Machine-learning estimates, not calculations

I4/m Hf5Te4(110) on Fd-3m LaRu2(110) | surrogate r²SCAN+rVV10 | interface separation energy: 2.71 J m⁻²
IrAs3(100) (Im-3)/MgO(100) (Fm-3m) junction | surrogate r²SCAN+rVV10 | interface separation energy: 0.41 J m⁻²